A fitted model's guesses:

* Li2TeO4 (P-31m): ML-DD-RSH-CAM with spin-orbit coupling estimated band gap 6.47 eV
* LiVCl3 (P6_3/mmc): ML-HSE06 estimated band gap 4.46 eV
* Zr17H40N8O10 (C2): ML-HSE06 estimated band gap 1.27 eV
* Fe5Lu3In2O10 (C222_1): ML-DD-r²SCANH with spin-orbit coupling estimated band gap 1.44 eV